ML-r²SCAN predicts that the (210) surface of CaHf2LuN4 (P21/m) has a WF of 1.75 eV. ML-r2SCAN+rVV10 predicts that a NaZr2Ga(110) slab (#62) has a WF of 3.24 eV. ML-r²SCAN predicts that a Ti2CrB6(0001) slab (#191) has a WF of 4.05 eV. ML-PBEsol gives the (101) surface of Ca2AgGa3Al4 (P-4m2) a WF of 3.40 eV. ML-r²SCAN gives a Li3Ir2Tl4(01-13) slab (#164) a WF of 3.57 eV. ML-LDA gives the (10-13) surface of CeMg2Al3 (P-3m1) a WF of 3.83 eV. ML-r²SCAN gives a PdTi8Ge4Te8(0001) slab (#166) a WF of 4.89 eV. ML-r²SCAN predicts that a Th3SnC2(11-24) slab (#194) has a WF of 2.88 eV. ML-r²SCAN gives a CaAu2Ga(10-13) slab (#194) a WF of 3.57 eV. ML-r²SCAN gives a V2B3(010) slab (#63) a WF of 4.06 eV. ML-r²SCAN predicts that a Co4Ni5(109) slab (#139) has a WF of 4.96 eV. ML-r²SCAN predicts that a Zr6Ni2N(001) slab (#12) has a WF of 3.42 eV. ML-PBEsol predicts that a Sr5RhAu2(130) slab (#15) has a WF of 2.62 eV. ML-r²SCAN gives a Ca12Mg2Al3CdSi6(411) slab (#140) a WF of 3.12 eV. ML-r²SCAN predicts that a Pd5Ag2Si3(1-11) slab (#1) has a WF of 4.71 eV. ML-r²SCAN predicts that a SrMg5Si2(121) slab (#71) has a WF of 3.66 eV. ML-r²SCAN gives a Sc2CuGe2(211) slab (#127) a WF of 3.96 eV. ML-r²SCAN gives a WAl7(110) slab (#225) a WF of 4.17 eV. ML-r²SCAN predicts that the (211) surface of Ba2In (Fm-3m) has a WF of 2.40 eV. ML-r2SCAN+rVV10 predicts that a V8SiC4(201) slab (#12) has a WF of 4.13 eV. ML-r²SCAN predicts that a Zr3Rh(210) slab (#223) has a WF of 3.70 eV. ML-r²SCAN predicts that the (102) surface of Hf4Ge3Tl (P4/mmm) has a WF of 4.12 eV. ML-r²SCAN predicts that a Zn6O(11-23) slab (#162) has a WF of 4.20 eV. ML-r²SCAN gives a SrTi2Tc3(201) slab (#129) a WF of 3.22 eV. ML-r²SCAN gives a CoSi4(101) slab (#139) a WF of 4.84 eV. ML-r²SCAN predicts that the (001) surface of Sm2V2C3 (C2/m) has a WF of 2.78 eV. ML-r²SCAN gives a Ca2MgIn9(101) slab (#123) a WF of 3.76 eV. ML-r²SCAN gives the (10-1) surface of Li2CoN (P21/c) a WF of 2.50 eV. ML-r²SCAN predicts that the (001) surface of Ir2Au3 (Pmmn) has a WF of 5.09 eV. ML-r²SCAN predicts that a PdAg14Au(151) slab (#38) has a WF of 4.41 eV. ML-r²SCAN predicts that a SmScAl(100) slab (#139) has a WF of 3.36 eV. ML-r²SCAN gives a Hf2Nb3AlSb3N4(101) slab (#139) a WF of 4.07 eV.